Surrogate-model predictions

Calculations on a film of gold(III) oxide (100) on yttrium oxyfluoride (0001) with estimated r2SCAN+rVV10 yield an ideal work of separation (W_sep) of 0.46 J m-2.

With estimated r2SCAN+rVV10, we obtain for I4/mmm Hf3Te2(001) on 4H SiC(10-10) (remark: this method failed a lab check: work of separation) an ideal work of separation (W_sep) of 0.48 J m-2.